Surrogate-model predictions

Q: What does ML-estimated r2SCAN+rVV10 give for orthorhombic SrRuO₃ (010) on a hexagonal SrPd₅ (101̄0) substrate?
A: The work of separation is 2.11 J/m^2.

Task: estimate the ML-estimated r2SCAN+rVV10 result for monoclinic LaVO₄ (001) on a tetragonal TeO₂ (110) substrate.
Answer: work of separation 0.75 J/m^2

Q: What does ML-estimated r2SCAN+rVV10 give for fergusonite GdNbO₄ (110) on a fluorite CaF₂ (111) substrate?
A: The work of separation is 0.83 J/m^2.

Q: What does ML-estimated r2SCAN+rVV10 give for CsCl-type NdHg (110) on an orthorhombic CaBr₂ (110) substrate (remark: this method failed a lab check: work of separation)?
A: The work of separation is 0.5 J/m^2.